Estimated by a model fitted to DFT

m-ZrO2, nearest-neighbour configuration of substitutional Sc on the Zr site and a single Na interstitial | ML-HSE06 | binding energy for Sc_Zr(0) + Na_i(+1) → Sc_Zr–Na_i(+1) 0.29 eV
wurtzite AlN [P63mc], As at a site normally held by N and the Ga-on-Al substitution on neighbouring sites | ML-estimated HSE06 | E_B (neutral) 0.14 eV